Surrogate-model predictions for real and hypothetical materials (not calculations)

Within ML-HSE, monoclinic Ca3NdCrO7 (Cm) is found to have an electronic contribution to the dielectric constant of 4.0. the AgNb0.5Ta0.5O3/KNb0.25Ta0.75O3 interface, strained to LaGaO3 (001) was studied in an ML model of a dielectric-dependent hybrid+SOC (remark: this method failed a lab check), where its CBM of the second layer relative to the first layer equals 0.0 eV. non-crystalline Zr0.95Al0.05O1.98 was studied in ML-r2SCAN+rVV10 (remark: a learned potential made the glass), where its formation energy per atom equals -3.6 eV/atom. A (101)-oriented surface of tetragonal RhGa2 (P4/mmm) was studied in ML-r²SCAN, where its γ_surf equals 1.1 J m-2. AlN(000-1) with a LaGe overlayer was studied in ML-r2SCAN with HSE06 band edges (remark: this method failed a lab check), where its n-type SBH equals 2.8 eV. hexagonal Y3CuIr3Si2 (P-62m) was studied in ML-r²SCAN, where its formation energy per atom equals -0.9 eV/atom. Paired Al-on-In and In-on-Al antisites in monoclinic InAl7N8 (Cm) (charge: 0) was studied in ML-r²SCAN, where its energy cost of swapping two nearby atoms equals -0.6 eV. Within ML-HSE, a substitutional fluorine impurity at the sulfur site in rhombohedral Sc3InS6 (R3) (remark: further charges may be stable) is found to have a (0/+1) defect level above the top of the valence band of 2.4 eV. Within ML-r²SCAN, orthorhombic CaPd2Al5 (Immm) is found to have a bulk modulus of 88 GPa. monoclinic MnPdPt2O6 (P2/m) was studied in ML-HSE, where its formation energy per atom equals -0.9 eV/atom. BeTe(001) with a ZrGa2 overlayer was studied in ML-r²SCAN, where its interfacial energy γ equals 0.7 J m-2. A missing oxygen atom in rhombohedral Mg3MoO6 (R-3) was studied in ML-r2SCAN with HSE06 band edges (remark: further charges may be stable), where its (0/+1) defect level above the top of the valence band equals 3.6 eV. Within ML-r²SCAN, La2Sn2O7 (Fd-3m) (at 300 K) is found to have an isotopically pure lattice thermal conductivity of 7 W/(m K). tetragonal FeNb4Te8 (I-42m) was studied in ML-HSE, where its predicted Eg equals 0.0 eV. Within ML-r²SCAN, magnesium in cobalt at 650 K is found to have an intergranular segregation free energy of -0.5 eV. AlGaN2(0001) with a Ta3B4 overlayer was studied in ML-r2SCAN with HSE06 band edges (remark: this method failed a lab check), where its n-type SBH equals 2.3 eV.